Properties predicted by machine learning for possibly hypothetical materials (not first-principles results):

WC-type MoP(10-10) contact to rhombohedral LiNbO3(11-20); ML-r²SCAN+rVV10 with HSE06 band edges (remark: this method failed a lab check); electron barrier 0.92 eV
CsCl-type NdHg(100) contact to cubic NaF(100); ML-r²SCAN+rVV10 with HSE06 band edges (remark: this method failed a lab check; 4f levels left out); electron barrier 1.14 eV
CsCl-type NdZn(110) contact to monoclinic Cu2SiS3(010); ML-r²SCAN+rVV10 with HSE06 band edges (remark: this method failed a lab check; 4f levels left out); electron barrier 1.07 eV
tetragonal CoSn2(100) contact to tetragonal AuI(001); ML-r²SCAN+rVV10 with HSE06 band edges (remark: this method failed a lab check); electron barrier 1.25 eV
Pnma TiSi(110) on C2/m As2Te3(100); ML-r²SCAN+rVV10 with HSE06 band edges (remark: this method failed a lab check); electron barrier 0.22 eV
hexagonal NbB2(10-11) contact to trigonal Pr2O3(0001); ML-r²SCAN+rVV10 with HSE06 band edges (remark: this method failed a lab check; 4f levels left out); electron barrier 1.85 eV
cubic FeCo(110) contact to cubic CsCl(110); ML-r²SCAN+rVV10 with HSE06 band edges (remark: this method failed a lab check); electron barrier 2.46 eV
orthorhombic BaPd(010) contact to cubic NaBr(100); ML-r²SCAN+rVV10 with HSE06 band edges (remark: this method failed a lab check); electron barrier 0.58 eV
rhombohedral Y2C(10-14) contact to cubic GaN(110); ML-r²SCAN+rVV10 with HSE06 band edges (remark: this method failed a lab check); electron barrier 0.81 eV
trigonal Ti3O(10-10) contact to trigonal La2O2S(0001); ML-r²SCAN+rVV10 with HSE06 band edges (remark: this method failed a lab check); electron barrier 0.62 eV
cubic Ni3Ge(111) contact to rhombohedral NaRhO2(0001); ML-r²SCAN+rVV10 with HSE06 band edges (remark: this method failed a lab check); electron barrier 2.13 eV
hexagonal V2AlC(10-10) contact to tetragonal ZnGeAs2(100); ML-r²SCAN+rVV10 with HSE06 band edges (remark: this method failed a lab check); electron barrier 0.70 eV
P6/mmm YB2(11-20) on P63/mmc MoTe2(0001); ML-r²SCAN+rVV10 with HSE06 band edges (remark: this method failed a lab check); electron barrier 0.24 eV
α-Al(111) contact to orthorhombic Zn2SnO4(010) [spinel (110)]; ML-r²SCAN+rVV10 with HSE06 band edges (remark: this method failed a lab check); electron barrier -0.07 eV
cubic TiW(111) [bcc (111)] contact to half-Heusler YNiSb(110); ML-r²SCAN+rVV10 with HSE06 band edges (remark: this method failed a lab check); electron barrier 0.25 eV
cubic TiRu(110) contact to orthorhombic PdSe2(001); ML-r²SCAN+rVV10 with HSE06 band edges (remark: this method failed a lab check); electron barrier 0.34 eV